Calculated results with some random noise added

crystal  system  method  remark  migration barrier (in all three dimensions) [eV]
SiC  H interstitial, q = -1, 3C  approximate r2SCAN  The final single points moved r2SCAN's barrier by -0.21 eV, so it depends on the k-points, or on which electronic state a run finds; At the lowest form or the saddle a carrier is only weakly bound, and spreads over much of the supercell  1.95